Throughout this document, values are a machine-learned model's estimates of what the named functional would produce, not calculations or measurements. Some random noise has been added.

Note on an interstitial Pd atom adjacent to the P_O substitutional defect in Cu2O: complex binding energy (sum of the two neutral formation energies minus that of the neutral pair) with ML-predicted HSE06 is about 2.1 eV.
ML-predicted HSE06 | a complex of the Zr interstitial and Na at a site normally held by Ga at nearest-neighbour separation in wurtzite GaN (remark: all defects neutral) | defect-pair binding energy | 6.7 eV
Our ML-predicted HSE06 estimate of the pairwise binding energy for the first-neighbour pair formed by Ba occupying one W site and Li at a site normally held by W in bulk 2H-WSe2 (remark: all defects neutral) is 0.70 eV.
Applied to vanadium at a site normally held by Ti and C at a site normally held by O in adjacent positions in the anatase TiO2 lattice, ML-predicted HSE06 gives the binding energy (cost of moving the two defects far apart, all species neutral) as about 3.30 eV.
The entry for a pair of adjacent defects in bixbyite In2O3 comprising one B atom in an interstitial position and Al at a site normally held by In records the ML-predicted HSE06 binding energy (cost of moving the two defects far apart, all species neutral) as 0.8 eV.
Estimated binding energy for a single Al atom replacing Si and the Ru interstitial on neighbouring sites in 3C-SiC (remark: all defects neutral) (ML-predicted HSE06): about 3.17 eV.
Evaluating the pairing energy (isolated neutral defects minus neutral pair, positive if bound) for a single Bi atom replacing Hf immediately neighbouring substitutional Co on the Hf site in HfO2 (Pca21) with ML-predicted HSE06 gives about 4.40 eV.
For one Co atom in an interstitial position adjacent to interstitial Ti in In2O3, ML-predicted HSE06 gives the defect-pair binding energy (all species neutral, positive for attraction) as about 1.25 eV.
For the nearest-neighbour pair of one Se atom in place of a host O atom and a single W interstitial in CeO2 (Fm-3m), we find the ML-predicted HSE06 binding energy (separated minus paired, all defects neutral) to be -0.2 eV.
With the ML-predicted HSE06 functional, the pair stabilization energy (energy saved by combining two neutral defects into a neutral complex) for SrTiO3 in which an empty O lattice site has captured the Pd_i defect works out to 2.3 eV.
The ML-predicted HSE06 defect binding energy (pair and separate parts all uncharged, positive means bound) for a defect pair in Cu2O with the Si-on-O substitution next to the Na-on-Cu substitution is -0.9 eV.
With exchange and correlation described by ML-predicted HSE06, the defect binding energy (pair and separate parts all uncharged, positive means bound) for N at an interstitial site and a single Au interstitial on neighbouring sites in SiC (P63mc) is 1.9 eV.
Density functional theory with ML-predicted HSE06 puts the binding energy (separated minus paired, all defects neutral) for the nearest-neighbour pair of interstitial C and substitutional vanadium on the Hf site in hafnon, HfSiO4 at 5.3 eV.
As for a complex of O at an interstitial site and one Nb atom in an interstitial position at nearest-neighbour separation in In0.5Ga0.5As, with In and Ga in alternate (001) planes (the real alloy is mostly random), the binding energy (neutral pair relative to its separate neutral parts, positive if bound) with ML-predicted HSE06 comes out at 1.3 eV.
Estimated pair dissociation energy (energy needed to split the neutral pair into isolated neutral defects) for a pair of adjacent defects in β-Si3N4 comprising a single Ag interstitial and the H-on-N substitution (ML-predicted HSE06): 2.65 eV.
ML-predicted HSE06 predicts the defect binding energy (pair and separate parts all uncharged, positive means bound) for a pair of adjacent defects in zinc-blende CdTe comprising Bi occupying one Cd site and a single S interstitial to be 1.1 eV.
For a defect pair in bixbyite Sc2O3 with one N atom in place of a host O atom next to an extra Na atom between lattice sites (remark: all defects neutral), the binding energy expected from ML-predicted HSE06 is 3.49 eV.
ML-predicted HSE06 neutral-state binding energy for monolayer MoTe2 with the Fe adatom sitting right next to the Ta-on-Te substitution: 1.74 eV.
